Estimates, from a fitted model

# ML-estimated formation enthalpy [eV/atom]
TlAgS2 (thallium silver sulfide): -0.19
CsKS (cesium potassium sulfide): -1.32
Sb2Te5: -0.06
ZnSi2 (zinc silicide): 0.00
Ge0.94Mg0.06: 0.00
NH4Ga(SO4)2 (space group P321, no. 150): -1.32
SmGaO3: -3.09
Ba-Ni-Pt compound BaNiPt4: -0.45
Nb-Al-Cu compound NbAl0.9Cu1.1: -0.30
Hf-Co compound Hf2Co (space group I4/mcm, no. 140): -0.34
PrErTe3 (praseodymium erbium telluride): -1.62
Li3WN3 (lithium tungsten nitride): -0.76
Ba2PtPbO6 (barium platinum lead oxide): -1.85
FeSiN3: -0.50
Ag6WO6 (silver tungsten oxide): -0.80
ScH3 (scandium(III) hydride): -0.52